Approximate values from a learned model for materials that may not exist (not simulated directly).

According to ML-r2SCAN+rVV10, Cu2BeSiTe4 (space group Pmn21) has a heat of formation of -0.17 eV per atom.